A fitted model's guesses for materials that may not exist (not simulated directly):

- interface of Zn0.75Cd0.25Te with Hg0.25Cd0.75S0.125Se0.875, strained to AlSb (001): ML-HSE06+SOC (remark: this method failed a lab check) conduction band offset Ec(Hg0.25Cd0.75S0.125Se0.875) − Ec(Zn0.75Cd0.25Te) -1.39 eV
- Cd3GeAsPSe2 in Pmm2, no. 25: ML-HSEsol enthalpy of formation -0.38 eV per atom
- Ag (111)/C40-structured NbSi2 (0001): ML-r2SCAN+rVV10 (remark: this method failed a lab check) work of interfacial separation per unit area 2.28 J/m^2
- interface of YAl0.5Sc0.5O3 with Na0.5Ag0.5SbO3, strained to Na0.5Ag0.5SbO3 (001): an ML model of a dielectric-dependent hybrid+SOC (remark: this method failed a lab check) valence band offset Ev(YAl0.5Sc0.5O3) − Ev(Na0.5Ag0.5SbO3) -0.81 eV
- Ni3Ir2Pt2 in R-3m, no. 166: ML-r²SCAN bulk elastic modulus 261 GPa
- Ta3MnTc8 in P3m1, no. 156, neutral Tc-site vacancy (V_{Tc}), under technetium-rich conditions: ML-r²SCAN defect formation enthalpy ΔHf 2.24 eV
- amorphous Mg0.41Si0.31Sr0.28O0.953N0.238: an ML model of a learned potential volumetric mass density 3.42 g/cm³
- (100)-oriented C9H17NO4 surface in P21, no. 4, from the bulk band edges: ML-HSE06 IP 6.46 eV